Surrogate-model predictions

{"formula": "P6/mmm MgB2(0001) on R-3m KYS2(0001)", "xc": "ML-predicted r²SCAN+rVV10", "remark": "this method failed a lab check: work of separation", "interface separation energy [J/m²]": 0.58}
{"formula": "cubic PtSn2(111) covered by orthorhombic HfGe2(010)", "xc": "ML-predicted r²SCAN+rVV10", "interface separation energy [J/m²]": 1.82}
{"formula": "Zr(0001) on N-ended Ti3AlN(111) (antiperovskite structure)", "xc": "ML-predicted r²SCAN+rVV10", "remark": "this method has passed no lab check, and failed one on pairs that react", "work of interfacial separation per unit area [J/m²]": 4.08}
{"formula": "cubic CoSi(111) covered by cubic HfW2(111)", "xc": "ML-predicted r²SCAN+rVV10", "interface separation energy [J/m²]": 5.03}
{"formula": "tetragonal SnO2(110) covered by tetragonal V5Si3(110)", "xc": "ML-predicted r²SCAN+rVV10", "remark": "this method failed a lab check: work of separation", "interface separation energy [J/m²]": 2.89}
{"formula": "cubic LuNiSb(110) covered by orthorhombic SiSe2(010)", "xc": "ML-predicted r²SCAN+rVV10", "interface separation energy [J/m²]": 0.75}
{"formula": "cubic KH(110) covered by orthorhombic Ti6Ge5(011)", "xc": "ML-predicted r²SCAN+rVV10", "remark": "this method failed a lab check: work of separation", "interface separation energy [J/m²]": 1.19}
{"formula": "rhombohedral TeO3(01-12) covered by rhombohedral KLaTe2(0001)", "xc": "ML-predicted r²SCAN+rVV10", "interface separation energy [J/m²]": 0.88}